Estimated by a model fitted to DFT

interface between Y(0001) and Sn-terminated Zr$_{2}$SnC(0001) by ML-predicted r²SCAN+rVV10 (remark: this method has passed no lab check, and failed one on pairs that react) => interface separation energy 3 J m⁻²
interface between Sn(100) and YTaO$_{4}$(010) by ML-predicted r²SCAN+rVV10 (remark: this method failed a lab check: a work of adhesion's change between two substrates) => interface separation energy 0.4 J m⁻²
Fd-3m ZrW$_{2}$(110)/Pna2$_{1}$ ZnSiN$_{2}$(010) by ML-predicted r²SCAN+rVV10 (remark: this method failed a lab check: work of separation) => work of separation per unit area 3.1 J m⁻²
P6$_{3}$/mmc Er(10-11)/I4/mmm La$_{2}$O$_{2}$Te(103) by ML-predicted r²SCAN+rVV10 (remark: this method failed a lab check: work of separation) => work of separation per unit area 1.5 J m⁻²
P4/mmm NbIr(110) on Fm-3m Co2FeAl(100) by ML-predicted r²SCAN+rVV10 => work of separation per unit area 6.1 J m⁻²
Pm-3m MgAu(111)/Cmcm ScGe(010) by ML-predicted r²SCAN+rVV10 => work of separation per unit area 2 J m⁻²
P6$_{3}$/mcm Hf$_{5}$Ge$_{3}$(10-10)/P6$_{3}$/mmc Ru(10-11) by ML-predicted r²SCAN+rVV10 => work of separation per unit area 5.2 J m⁻²
P4/nmm InBi(102) on C2/m As2Te3(201) by ML-predicted r²SCAN+rVV10 (remark: this method failed a lab check: work of separation) => work of separation per unit area 0.3 J m⁻²
interface between Pt$_{3}$Sn(111) and Nb$_{2}$O$_{5}$(100) by ML-predicted r²SCAN+rVV10 (remark: this method failed a lab check: a work of adhesion's change between two substrates) => interface separation energy 0.9 J m⁻²
Pnma SrNbO$_{3}$(010)/Pnma CaZrO$_{3}$(010) by ML-predicted r²SCAN+rVV10 (remark: this method failed a lab check: work of separation) => work of separation per unit area 2.7 J m⁻²
I4/mmm Y$_{2}$BiO$_{2}$(001)/P-42$_{1}$c Pd$_{4}$Se(110) by ML-predicted r²SCAN+rVV10 => work of separation per unit area 3.4 J m⁻²
P4$_{1}$32 Nb$_{3}$Al$_{2}$C(110)/Im-3m Na(110) by ML-predicted r²SCAN+rVV10 => work of separation per unit area 1.4 J m⁻²
C2/m CuAl(001)/P6$_{3}$/mmc Ti$_{3}$Al(0001) by ML-predicted r²SCAN+rVV10 => work of separation per unit area 3.4 J m⁻²
Cmcm Hf$_{3}$AlN(001)/Pmmn Ag$_{3}$Sn(001) by ML-predicted r²SCAN+rVV10 => work of separation per unit area 2.3 J m⁻²
I4$_{1}$md NbP(001)/F-43m CdTe(100) by ML-predicted r²SCAN+rVV10 (remark: this method failed a lab check: work of separation) => work of separation per unit area 2.4 J m⁻²
P21/c Ag2SiS3(001) on P4/nmm AgLaOS(001) by ML-predicted r²SCAN+rVV10 => work of separation per unit area 1.1 J m⁻²
F-43m AlP(110) on Fm-3m KI(110) by ML-predicted r²SCAN+rVV10 => work of separation per unit area 0.4 J m⁻²
Cmc2$_{1}$ K$_{2}$Se$_{3}$(010)/P-3m1 Cs$_{2}$PtC$_{2}$(10-10) by ML-predicted r²SCAN+rVV10 => work of separation per unit area 0.5 J m⁻²
I4/mmm In(001)/P6$_{3}$/mmc NiAs(10-11) by ML-predicted r²SCAN+rVV10 => work of separation per unit area 1.9 J m⁻²
Rh(001) on Ni2Si(210) (Co2Si structure) by ML-predicted r²SCAN+rVV10 (remark: this method has passed no lab check, and failed one on pairs that react) => interface separation energy 4.6 J m⁻²
Cmcm ZrSi$_{2}$(010)/Fm-3m LaBi(100) by ML-predicted r²SCAN+rVV10 => work of separation per unit area 1.4 J m⁻²
Pa-3 PtAs$_{2}$(110)/Pm-3m Ca$_{3}$BiN(110) by ML-predicted r²SCAN+rVV10 => work of separation per unit area 1.2 J m⁻²
Fd-3m MgCu$_{2}$(110)/Fm-3m Co$_{2}$FeAl(110) by ML-predicted r²SCAN+rVV10 => work of separation per unit area 3.2 J m⁻²
Pm-3m LaZn(100)/Pm-3m ZrRh$_{3}$(110) by ML-predicted r²SCAN+rVV10 => work of separation per unit area 4.3 J m⁻²